Surrogate-model predictions

At the ML-predicted HSE06 level, Mo on the Si sublattice directly beside the Si-on-Hf substitution in HfSiO4 in I41/amd (remark: shallow levels aren't counted) shows a ε(-1/-2) measured down from the conduction band edge of 1.98 eV. At the ML-predicted HSE06 level, the 1NN complex of Sr on the Zr sublattice with Cd on the Zr sublattice in HfZrO4 in Pc (an ordered alloy) shows a reaction energy gain for Cd_Zr(0) + Sr_Zr(+1) → Cd_Zr–Sr_Zr(+1) of 0.79 eV. According to ML-estimated HSE06, a complex of an Al atom occupying an In site and a Cr atom at an interstitial site in bixbyite In2O3 has a binding energy when E_F lies at the host's own trapped hole's level of 0.28 eV. At the ML-predicted HSE06 level, the nearest-neighbour pair of the Ge-on-Ga substitution and a single O interstitial in wurtzite GaN in P63mc (remark: shallow levels aren't counted) shows a E(+1/-1) − E_VBM of 2.19 eV. According to ML-predicted HSE06, Sc substituting for Ga next to the Ga monovacancy in InGaZnO4 in P2/m (an ordered alloy) has a complex binding energy, Sc_Ga(0) + v_Ga(-3) → Sc_Ga–v_Ga(-3) of 0.18 eV. At the surrogate HSE06 level, the Si_O-O_i pair in sinoite (Si2N2O) shows a binding energy (positive if they attract) (Si_O(-2) + O_i(-2) → Si_O–O_i(-4)) of -0.75 eV. According to ML-estimated HSE06, substitutional Te on the O site with Mg substituting for Ga as its nearest neighbour in β-Ga2O3 has a binding energy (positive if they attract) (Mg_Ga(-1) + Te_O(0) → Mg_Ga–Te_O(-1)) of 0.05 eV. At the estimated HSE06 level, Mg substituting for Hf next to a Cu atom at an interstitial site in polar orthorhombic HfO2 shows an energy gain upon Mg_Hf(-2) + Cu_i(-1) → Mg_Hf–Cu_i(-3) of 0.18 eV. According to ML-HSE06, a nearest-neighbor pair of a hydrogen interstitial and molybdenum on the silicon site in 4H-SiC in P63mc has an energy lowering upon pairing, Mo_Si(0) + H_i(-1) → Mo_Si–H_i(-1) of 0.9 eV. At the ML-HSE06 level, a Cd_Sn substitution paired with Si substituting for Sn in cassiterite (SnO2) shows a neutral binding energy of 0.87 eV. At the estimated HSE06 level, the Li_Al-V_Al complex in wurtzite AlN (remark: shallow levels aren't counted) shows a 0/-1 level relative to the VBM of 1.67 eV. At the ML-estimated HSE06 level, Zn atom at an interstitial site carrying total charge +1 in silicon shows a migration barrier of 0.48 eV. At the ML-predicted r2SCAN level, Li_Al bound to a nearest-neighbour Al vacancy in charge state -5 in Al2O3 (θ-phase) shows a migration barrier of 2.15 eV. According to ML-estimated r2SCAN, interstitially diffusing Cl in the +3 charge state in zinc-blende InP has a hopping barrier for long-range diffusion of 1.57 eV. According to ML-predicted HSE06, the Al_B-In_B complex in c-BN (remark: shallow levels aren't counted) has a position of the +1/0 level above the VBM of 0.55 eV. At the ML-estimated HSE06 level, a vacant oxygen site beside a boron atom occupying a zinc site in wurtzite ZnO in P63mc shows a pair binding energy for a Fermi level at the conduction band's bottom of -0.21 eV.